Estimated by a model fitted to DFT

Calculations on Fm-3m Cs2ZrCl6(110) on P-4m2 AlInAs2(100) [zincblende (110)] with estimated r²SCAN+rVV10 yield a work of interfacial separation of 0.24 J/m2.

With estimated r²SCAN+rVV10, we obtain for orthorhombic V6Si5(010)/SiO2(110) (I-42d) (remark: this method failed a lab check: work of separation) a work of interfacial separation of 1.83 J/m2.

Calculations on hexagonal LaGa2(10-12)/B2 VTc(110) with estimated r²SCAN+rVV10 yield a work of interfacial separation of 3.28 J/m2.

With estimated r²SCAN+rVV10, we obtain for R-3m Bi(0001) on P63/mmc SrIn2P2(0001) (remark: this method failed a lab check: work of separation) a work of interfacial separation of 1.18 J/m2.